Surrogate-model predictions for possibly hypothetical materials.

Calculations on lithium substituting for magnesium in CaMgSi (calcium magnesium silicide) (Pnma, no. 62) with ML-DD-RSH-CAM (remark: further charges may be stable) yield a transition level ε(0/1-) measured from the VBM of 0.00 eV.

With ML-r2SCAN with HSE06 band edges, we obtain for nitrogen substituting for oxygen in Hf7ZrO16 (hafnium zirconium oxide) (P1, no. 1) (in the growth that favours it most) (remark: further charges may be stable) a defect formation enthalpy with the Fermi energy at midgap of 0.97 eV.

With ML-r2SCAN+rVV10, we obtain for the cubic KZnF3 (100)/cubic AlP (110) interface, lattice match 2 (remark: this method failed a lab check) an interface separation energy of 1.18 J/m^2.

Calculations on amorphous Fe53B8Co30W9 with ML-DFT-r2SCAN (remark: a learned potential made the glass; the modulus is about 15% above a fully relaxed glass's) yield a modulus of elasticity in tension of 165 GPa.